| formula | space group | case | functional | median free path (heat carriers) [nm] |
|---|---|---|---|---|
| cubic LiAlGe | F-43m | 300 K | ML-r2SCAN meta-GGA | 72 |
| monoclinic Ca2TaN3 | C2/c | 300 K | ML-r2SCAN meta-GGA | 46 |
| tetragonal MnZn2Ni3O6 | I4mm | 300 K | ML-r2SCAN+U | 101 |
| Zr2RuPdBi2 | I-42d | at 300 K | ML-r2SCAN meta-GGA | 78 |
| ScCl3 | R-3 | at 300 K | ML-r2SCAN+rVV10 | 15.3 |
| cubic Cs2S | Fm-3m | 300 K | ML-r2SCAN+rVV10 | 17.2 |
| tetragonal TiCuBeSnPo4 | I-4 | 300 K | ML-r2SCAN+rVV10 | 37 |
| monoclinic SnN2O7 | P21/c | 300 K | ML-r2SCAN meta-GGA | 10.2 |
| monoclinic K3GdI3Br2Cl | P21 | 300 K | ML-r2SCAN+rVV10 | 6.2 |
| Ra2WO5 | Cm | at 300 K | ML-r2SCAN meta-GGA | 12.6 |
| cubic Ba2YSbO6 | Fm-3m | 300 K | ML-r2SCAN meta-GGA | 7.8 |
| triclinic MnZrF6 | P-1 | 300 K | ML-r2SCAN+U | 2.66 |
| CaNd2HgS5 | I4/mcm | at 300 K | ML-r2SCAN meta-GGA | 7.4 |
| tetragonal Ac2Si2Ge3S13 | I-4 | 300 K | ML-r2SCAN meta-GGA | 48 |
| Sr3As2P4S18 | C2/c | at 300 K | ML-r2SCAN meta-GGA | 15.0 |
| orthorhombic Ba12Ca8La5Sb5O40 | Imm2 | 300 K | ML-r2SCAN meta-GGA | 5.6 |
| BaNiOTe | Pnma | at 300 K | ML-r2SCAN+rVV10 | 16.1 |
| rhombohedral BaGa4As4S | R3m | 300 K | ML-r2SCAN meta-GGA | 31.5 |
| hexagonal TbRhO3 | P63cm | 300 K | ML-r2SCAN meta-GGA | 107 |
| orthorhombic AlWO4 | Cmmm | 300 K | ML-r2SCAN+U | 51 |
| Si15B14Sb7As18 | P-1 | at 300 K | ML-r2SCAN meta-GGA | 277 |
| Rb2AgTaTe4 | Fddd | at 300 K | ML-r2SCAN+rVV10 | 7.6 |
| monoclinic La2YTiO6 | P21/c | 300 K | ML-r2SCAN meta-GGA | 34.9 |
| WBeO4 | P21/c | at 300 K | ML-r2SCAN meta-GGA | 31.3 |
| BiBe2ScO6 | R3 | at 300 K | ML-r2SCAN meta-GGA | 106 |
| orthorhombic CaSi2O5 | Pbam | 300 K | ML-r2SCAN meta-GGA | 59 |
| triclinic Zn2GeTaO6 | P1 | 300 K | ML-r2SCAN+U | 25.2 |
| CaNiSnO4 | Imma | at 300 K | ML-r2SCAN+U | 52 |
| orthorhombic Bi3AlS6 | Cmc21 | 300 K | ML-r2SCAN+rVV10 | 5.8 |
| monoclinic Li2GaAlS4 | P21 | 300 K | ML-r2SCAN+rVV10 | 124 |
| orthorhombic SnGeSi2 | I212121 | 300 K | ML-r2SCAN meta-GGA | 576 |
| hexagonal Fe3(YO3)F3 | P63/m | 300 K | ML-r2SCAN+U | 17.9 |